Machine-learning estimates, not calculations

BaZnO2(01-12) (P3121) covered by ThGe(100) (Fm-3m) was studied in estimated r2SCAN+rVV10 (remark: this method failed a lab check: work of separation), where its separation work equals 1.9 J/m^2. Within estimated r2SCAN+rVV10, TaO2(110) (P42/mnm) covered by ZrGe(001) (Pnma) is found to have a separation work of 1.9 J/m^2. InS(100) (Pnnm) covered by PtSn2(111) (Fm-3m) was studied in estimated r2SCAN+rVV10 (remark: this method failed a lab check: work of separation), where its separation work equals 0.5 J/m^2. Within estimated r2SCAN+rVV10, R-3m PtCoO2(01-12) on P21/m Ta2Se3(10-1) is found to have a separation work of 0.7 J/m^2. LaCu2(10-11) (P6/mmm) covered by Cu3Ge(001) (Pmmn) was studied in estimated r2SCAN+rVV10, where its separation work equals 2.4 J/m^2. Within estimated r2SCAN+rVV10, a film of Ba(110) on Sn-terminated orthorhombic perovskite-structured SrSnO3(010) (remark: this method failed a lab check: a work of adhesion's change between two substrates) is found to have an ideal work of separation (W_sep) of 2.8 J/m^2. Pr2O2Te(101) (I4/mmm) covered by TaN(10-11) (P-6m2) was studied in estimated r2SCAN+rVV10 (remark: this method failed a lab check: work of separation), where its separation work equals 2.1 J/m^2. TaON(100) (P21/c) covered by Sr2B2O5(101) (P21/c) was studied in estimated r2SCAN+rVV10, where its separation work equals 0.7 J/m^2. Within estimated r2SCAN+rVV10, Nb5N6(10-10) (P63/mcm) covered by Nb5Se4(100) (I4/m) is found to have a separation work of 1.4 J/m^2. Within estimated r2SCAN+rVV10, Cu(100) (Fm-3m) covered by NiSb2(010) (Pnnm) is found to have a separation work of 1.9 J/m^2. Co(0001) (P63/mmc) covered by Ti3O(0001) (P-31c) was studied in estimated r2SCAN+rVV10, where its separation work equals 5.3 J/m^2. MgTi2O5(001) (Cmcm) covered by AlGaN2(100) (Pmc21) [wurtzite (11-20)] was studied in estimated r2SCAN+rVV10, where its separation work equals 1.5 J/m^2. BiInO3(010) (Pna21) covered by Mo3Si(110) (Pm-3n) was studied in estimated r2SCAN+rVV10 (remark: this method failed a lab check: work of separation), where its separation work equals 2.7 J/m^2. Within estimated r2SCAN+rVV10, BaHI(001) (P4/nmm) covered by CrSBr(001) (Pmmn) is found to have a separation work of 0.2 J/m^2. Zr5Ge3(10-10) (P63/mcm) covered by LaCd(110) (Pm-3m) was studied in estimated r2SCAN+rVV10, where its separation work equals 2.5 J/m^2. PdGe(111) (Pnma) covered by SmRh(100) (Pm-3m) was studied in estimated r2SCAN+rVV10, where its separation work equals 3.6 J/m^2.